The numbers that follow are not calculations or measurements: all are machine-learned estimates of what the specified method would give. Some random noise has been added.

ML-HSE06 predicts the binding energy (neutral pair relative to its separate neutral parts, positive if bound) for the Cl-on-Ge substitution as a nearest neighbour of the Ta-on-Ge substitution in Ge to be 2.06 eV.
The ML-r2SCAN value of the interfacial segregation energy for the P-on-Si substitution at the boundary between Si3Ge(001) and a film of amorphous Al2O3 (remark: an idealized interface; a learned potential made the glass) is about -1.19 eV.
When the W interstitial with the Ni-on-Ge substitution as its nearest neighbour in SiGe, ordered as zinc blende (the real alloy is random) is treated with ML-HSE06, the association energy (energy released on pairing, with all species neutral) is 1.9 eV.
Turning to a complex of an interstitial Cl atom and the In-on-Zn substitution at nearest-neighbour separation in ZnSe (F-43m) (remark: all defects neutral), the ML-HSE06 defect-pair binding energy amounts to 2.6 eV.
Our ML-HSE06 estimate of the defect binding energy (pair and separate parts all uncharged, positive means bound) for Cr substituting for Si and substitutional Mg on the Ge site side by side in SiGe, ordered as zinc blende (the real alloy is random) is 0.93 eV.
Q: What is the ML-r2SCAN dopant segregation energy (positive if the dopant prefers the semiconductor interior to every interface site) for a single Zr interstitial in the interfacial region of EuSi2 (ThSi2 type)/Si(001) (remark: an idealized interface)? A: -2.57 eV.
[ML-HSE06] The defect binding energy (pair and separate parts all uncharged, positive means bound) for a complex of a single Hf vacancy and one Na atom in place of a host Hf atom at nearest-neighbour separation in Hf0.5Zr0.5O2 in hafnia's polar orthorhombic form, with Hf and Zr in alternate (001) planes is 0.7 eV.
Turning to the TiN(001)/ζ-Fe2N-type V2C(110) junction incorporating 0.62 ML of Mg (remark: this method has passed no lab check, and failed one on pairs that react), the ML-r2SCAN+rVV10 relaxed adhesion energy (work per area to split the interface, minimized over which surface keeps the impurity) amounts to about 1.6 J/m².
Turning to the nearest-neighbour pair of one As atom in place of a host Si atom and substitutional Se in silicon, the ML-HSE06 binding energy (cost of moving the two defects far apart, all species neutral) amounts to about 0.64 eV.
As for YOF(0001) (rhombohedral oxyfluoride structure) coated with Cu(001), with 6.7 atoms/nm² of H at the boundary (remark: this method failed a lab check: a work of adhesion's change between two substrates), the interfacial work of separation with ML-r2SCAN+rVV10 comes out at about 0.5 J/m2.
This section concerns rhombohedral oxyfluoride-type YOF(0001) coated with Ta(110), with 9.7e14 atoms/cm² of Cr at the boundary (remark: not checked against measurements), whose relaxed work of separation (impurity left on the energetically preferred surface) in ML-r2SCAN is 0.8 J/m².
ML-r2SCAN predicts the relaxed work of separation (impurity left on the energetically preferred surface) for the Ag(111)/Ta-ended ε-TaN-type TaN(0001) interface with C at an areal density of 12.9 nm^-2 (remark: not checked against measurements) to be 0.8 J/m².
Within ML-HSE06, the neutral-state binding energy for an interstitial Ta atom and the N_Si substitutional defect side by side in silicon comes to 2.41 eV.
If ML-HSE06 is used for a single Au interstitial next to an extra Au atom between lattice sites in GaN, the resulting defect-pair binding energy (all species neutral, positive for attraction) is 1.0 eV.
For the segregation energy (energy change on moving the dopant from inside the semiconductor to its most stable interface site) of an interface between VRh3 (relaxed from COD 1523066) and SiGe(001) containing one Pt atom in an interstitial position (remark: an idealized interface), ML-r2SCAN yields -1.91 eV.
Note on the TiN(001)/Zr-ended aluminium diboride-type ZrB2(0001) junction incorporating Cl at an areal density of 6.7 nm^-2 (remark: this method has passed no lab check, and failed one on pairs that react): relaxed work of separation (cost per unit area of detaching the film, with the impurity on the more favourable face) with ML-r2SCAN+rVV10 is 0.6 J/m².
Entry for interstitial Ta attached to a single Sb2V defect in silicon: ML-HSE06 incremental binding energy (separate cluster and interstitial minus the combined complex, all neutral) = 2.70 eV.
